At the ML-r2SCAN level, SrScBe2NiH2Rh (P63/mmc) shows an enthalpy of formation of -0.5 eV atom⁻¹. According to ML-r²SCAN+rVV10, Cs4PdH6 (P321) has an enthalpy of formation of -0.3 eV atom⁻¹.